# Estimates from a network trained on simulations for known or invented materials (not first-principles results)

Task: estimate the ML-r2SCAN+rVV10 with HSE06 band edges result for Ca3SnO(110) grown on orthorhombic LuAlO3(001).
Answer: valence-band offset (Ca3SnO minus LuAlO3) 5.43 eV

Q: What does ML-r2SCAN+rVV10 give for a (611)-oriented surface of HS2OF2 [No. 220]?
A: The VBM depth below vacuum is 6.87 eV.

Task: estimate the ML-r2SCAN result for Y2CuHfO6 [P21/m].
Answer: modulus of rigidity 72 GPa

Q: What does ML-r2SCAN with hybrid band edges give for an amorphous Ti0.6Hf0.4O2/4H-SiC gate stack (remark: a learned potential made the glass; this method failed a lab check)?
A: The electron barrier height is -0.13 eV.

Task: estimate the ML-r2SCAN result for RbMg2RhO3Br2 [No. 155] (at 300 kelvin).
Answer: lattice contribution to thermal conductivity in the isotopically pure limit 5.2 W/m·K

Q: What does ML-r2SCAN+rVV10 give for amorphous S81Ca19 oxide (remark: a learned potential made the glass)?
A: The tensile modulus is 41.7 GPa.

Task: estimate the ML-r2SCAN result for AlKSi [No. 87] (remark: without LO-TO splitting).
Answer: highest-frequency Γ mode without LO–TO splitting 407 cm-1

Task: estimate the ML-r2SCAN+U result for Cr2FePbO8 [No. 12].
Answer: modulus of rigidity 27.6 GPa

Q: What does ML-r2SCAN+rVV10 give for NiS(10-11) grown on hexagonal CuI(10-10) (remark: this method failed a lab check)?
A: The work of separation (WoS) is 0.55 J/m2.

Task: estimate the ML model of a dielectric-dependent hybrid+SOC result for the BiScO3–LaSc0.25Lu0.75O3 heterointerface, (001) orientation, at the in-plane lattice constant of SrSnO3 (remark: this method failed a lab check).
Answer: conduction-band offset (LaSc0.25Lu0.75O3 minus BiScO3) 2.60 eV

Task: estimate the ML-r2SCAN+rVV10 with HSE06 band edges result for the beryllium vacancy in ordered BeHg0.5Cd0.5Se2 [No. 4] (optimal growth conditions for forming the defect) (remark: further charges may be stable).
Answer: ΔHf (EF = E_VBM + Eg/2) 0.90 eV

Q: What does ML-r2SCAN give for Zr8Hf7BiO32 [No. 35]?
A: The electron effective mass m* is 2.9 m_e.

Task: estimate the ML-r2SCAN result for Y10Pt5Bi [I422].
Answer: predicted band gap Eg 0.00 eV

Q: What does ML-r2SCAN give for the Mo host with B solute at T = 800 K?
A: The GB segregation free energy is -2.91 eV.

Task: estimate the ML-r2SCAN+U result for AgCoSr2O6 [No. 12].
Answer: predicted band gap Eg 0.25 eV

Task: estimate the ML-r2SCAN with hybrid band edges result for amorphous Ti0.8P0.2O2.1 on 4H-SiC (remark: a learned potential made the glass; this method failed a lab check).
Answer: electron barrier height 0.11 eV